A machine-learned model estimated all of the following values to approximate the stated functional; they are not calculations or measurements. Some random noise has been added.

Going by estimated r2SCAN, the interfacial work of separation (both surfaces relaxed, impurity retained by the one that binds it more strongly) for an overlayer of Cr(110) on C-ended tungsten carbide-type WC(0001) with Si at a dose of 1.2e15 cm^-2 at the buried interface (remark: not checked against measurements) should be about 4.18 J/m2.
With the estimated r2SCAN+rVV10 functional, the work of separation after relaxation for an overlayer of Pt(001) on orthorhombic perovskite-type NaTaO3(120) with 8.9 O atoms per square nanometre at the buried interface (remark: this method failed a lab check: a work of adhesion's change between two substrates) works out to about 1.1 J/m2.
In the estimated r2SCAN description of a single Sc interstitial at an interface site in the Mo/SiGe(001) stack (remark: an idealized interface), the best-site segregation energy (interface minus semiconductor interior) is -2.7 eV.
The estimated HSE06 pair binding energy (neutral charge states, negative if unbound) for a defect pair in ZnS (F-43m) with an interstitial Ta atom next to C occupying one Zn site is 6.1 eV.
Going by estimated r2SCAN, the relaxed separation energy per unit area for an overlayer of Cu(111) on MoO3(100) (molybdite structure) with Cl at an areal density of 3.5 nm^-2 at the buried interface (remark: not checked against measurements) should be 0.3 J/m2.
In this work, the binding energy (neutral pair relative to its separate neutral parts, positive if bound) for the 1NN complex of the Cr_Sc substitutional defect with one Ag atom in place of a host Sc atom in Sc2O3 at the estimated HSE06 level is 1.6 eV.
The estimated HSE06 result for the pair binding strength (energy by which the neutral pair lies below its separate neutral constituents) of the first-neighbour pair formed by Cl substituting for S and the O-on-S substitution in bulk 2H-MoS2 is 0.22 eV.
For the vacancy-centred BS2V cluster in germanium (remark: all defects neutral), the estimated HSE06 total cluster binding energy is about 4.07 eV.
Q: What is the estimated r2SCAN bulk-to-interface transfer energy (dopant energy at the best interface site minus that in the semiconductor) for the WGe2/Si(111) interface with a single Be atom replacing Si (remark: an idealized interface)? A: -1.7 eV.
In the case of In2O3 (Ia-3) with Se at a site normally held by O sitting right next to the Au interstitial, the pair binding energy (neutral charge states, negative if unbound) from estimated HSE06 is about 0.6 eV.
For an interstitial Ru atom at the interface between Ni (fcc) and SiGe(110) (remark: an idealized interface), estimated r2SCAN gives the dopant segregation energy as about -2.27 eV.
Note that the estimated HSE06 defect-defect binding energy for the product of Cr at an interstitial site falling into the Zn monovacancy in ZnSe (remark: all defects neutral) is 4.7 eV.
For the pair binding strength (energy by which the neutral pair lies below its separate neutral constituents) of one Co atom in place of a host In atom next to the In monovacancy in In2O3, estimated HSE06 yields 0.5 eV.
